Estimates for ideal, clean interfaces

Within estimated r2SCAN+rVV10, Pbca PdSe2(001) on Fddd SrN6(001) is found to have a work of separation W<sub>sep</sub> of 0.2 J m⁻².

Within estimated r2SCAN+rVV10, F-43m BeTe(110) on R-3m RbLuS2(0001) is found to have a work of separation W<sub>sep</sub> of 0.2 J m⁻².

Within estimated r2SCAN+rVV10, P21/m Ir4Si5(001) on Cmce LaOS(110) (remark: this method failed a lab check: work of separation) is found to have a work of separation W<sub>sep</sub> of 1.6 J m⁻².

Within estimated r2SCAN+rVV10, cubic ScSe(100) on cubic DyNiSb(100) (remark: this method failed a lab check: work of separation) is found to have a work of separation W<sub>sep</sub> of 1.5 J m⁻².

Within estimated r2SCAN+rVV10, rhombohedral PtCoO<sub>2</sub>(0001) on cubic HoAs(100) is found to have a work of separation W<sub>sep</sub> of 3.8 J m⁻².

Within estimated r2SCAN+rVV10, cubic Ag(100) on monoclinic NdNbO<sub>4</sub>(010) (remark: this method failed a lab check: work of separation) is found to have a work of separation W<sub>sep</sub> of 0.6 J m⁻².

trigonal BaMg<sub>2</sub>As<sub>2</sub>(0001) on rhombohedral TlBiS<sub>2</sub>(10-11) was studied in estimated r2SCAN+rVV10, where its work of separation W<sub>sep</sub> equals 0.6 J m⁻².

Al(111) on Nb2O5(110) (B-type pentoxide structure) was studied in estimated r2SCAN+rVV10 (remark: this method failed a lab check: a work of adhesion's change between two substrates), where its work of separation W<sub>sep</sub> equals 1.3 J m⁻².

P63/mmc Zr(0001) on Pm-3m Rb3AuO(110) was studied in estimated r2SCAN+rVV10 (remark: this method failed a lab check: work of separation), where its work of separation W<sub>sep</sub> equals 1.6 J m⁻².

cubic Co<sub>2</sub>FeAl(111) on hexagonal WN(10-12) was studied in estimated r2SCAN+rVV10, where its work of separation W<sub>sep</sub> equals 5.3 J m⁻².

Within estimated r2SCAN+rVV10, the Zn(0001)–CrB-structured VB(101) interface (remark: this method has passed no lab check, and failed one on pairs that react) is found to have a work of separation W<sub>sep</sub> of 2.8 J m⁻².

Within estimated r2SCAN+rVV10, Mo(110) on Ni2Si(101) (Co2Si structure) (remark: this method has passed no lab check, and failed one on pairs that react) is found to have a work of separation W<sub>sep</sub> of 4.6 J m⁻².

hexagonal NbN(10-10) on cubic Fe(110) was studied in estimated r2SCAN+rVV10, where its work of separation W<sub>sep</sub> equals 3.4 J m⁻².

Within estimated r2SCAN+rVV10, hexagonal Co(10-10) on hexagonal LaSeF(10-10) (remark: this method failed a lab check: work of separation) is found to have a work of separation W<sub>sep</sub> of 0.7 J m⁻².

tetragonal IrO<sub>2</sub>(110) on orthorhombic BaCu<sub>4</sub>S<sub>3</sub>(010) was studied in estimated r2SCAN+rVV10 (remark: this method failed a lab check: work of separation), where its work of separation W<sub>sep</sub> equals 1 J m⁻².

Within estimated r2SCAN+rVV10, hexagonal FeSn(20-21) on orthorhombic CdP<sub>2</sub>(100) (remark: this method failed a lab check: work of separation) is found to have a work of separation W<sub>sep</sub> of 1.1 J m⁻².

Within estimated r2SCAN+rVV10, cubic TiNiSn(100) on orthorhombic Sr<sub>3</sub>Sn<sub>2</sub>O<sub>7</sub>(100) is found to have a work of separation W<sub>sep</sub> of 1.4 J m⁻².

Within estimated r2SCAN+rVV10, orthorhombic MoGe<sub>2</sub>(001) on tetragonal AgAuF<sub>4</sub>(110) (remark: this method failed a lab check: work of separation) is found to have a work of separation W<sub>sep</sub> of 2.3 J m⁻².

tetragonal In(101) on tetragonal TiAl(001) was studied in estimated r2SCAN+rVV10, where its work of separation W<sub>sep</sub> equals 3 J m⁻².

Within estimated r2SCAN+rVV10, Zr(0001) on Sr2TiO4(001) (K2NiF4 structure) (remark: this method failed a lab check: a work of adhesion's change between two substrates) is found to have a work of separation W<sub>sep</sub> of 1.9 J m⁻².

orthorhombic CaBr<sub>2</sub>(100) on cubic SrO(100) was studied in estimated r2SCAN+rVV10, where its work of separation W<sub>sep</sub> equals 0.2 J m⁻².

Fm-3m NaF(100) on Pn-3m SiC2N4(110) was studied in estimated r2SCAN+rVV10, where its work of separation W<sub>sep</sub> equals 0.1 J m⁻².

the Ce(111)–Ti-terminated 312 MAX-structured Ti<sub>3</sub>AlC<sub>2</sub>(0001) interface was studied in estimated r2SCAN+rVV10 (remark: this method has passed no lab check, and failed one on pairs that react), where its work of separation W<sub>sep</sub> equals 2.9 J m⁻².

Within estimated r2SCAN+rVV10, the Pt<sub>3</sub>Sn(111)–Ta-terminated TaN(10−12) (tungsten carbide type) interface (remark: this method has passed no lab check, and failed one on pairs that react) is found to have a work of separation W<sub>sep</sub> of 4.5 J m⁻².

hexagonal Cr<sub>2</sub>AlC(0001) on cubic Pd<sub>3</sub>Sn(111) was studied in estimated r2SCAN+rVV10, where its work of separation W<sub>sep</sub> equals 4.3 J m⁻².

rhombohedral B<sub>6</sub>As(0001) on cubic Ge(111) was studied in estimated r2SCAN+rVV10, where its work of separation W<sub>sep</sub> equals 2.5 J m⁻².

the Sr(001)–monazite-structured LaPO<sub>4</sub>(010) interface was studied in estimated r2SCAN+rVV10 (remark: this method failed a lab check: a work of adhesion's change between two substrates), where its work of separation W<sub>sep</sub> equals 0.6 J m⁻².

Within estimated r2SCAN+rVV10, cubic Na<sub>2</sub>Se(111) on orthorhombic BaZnOS(010) is found to have a work of separation W<sub>sep</sub> of 0.3 J m⁻².

Pnnm Pd2B(110) on P-3m1 PtTe2(0001) was studied in estimated r2SCAN+rVV10, where its work of separation W<sub>sep</sub> equals 1.3 J m⁻².

Within estimated r2SCAN+rVV10, cubic Cu(111) on monoclinic TiO(20-1) is found to have a work of separation W<sub>sep</sub> of 2.4 J m⁻².

Within estimated r2SCAN+rVV10, tetragonal RuO<sub>2</sub>(100) on orthorhombic VB(010) is found to have a work of separation W<sub>sep</sub> of 5.3 J m⁻².

monoclinic La<sub>2</sub>Si<sub>2</sub>O<sub>7</sub>(011) on cubic CdF<sub>2</sub>(110) was studied in estimated r2SCAN+rVV10, where its work of separation W<sub>sep</sub> equals 1.3 J m⁻².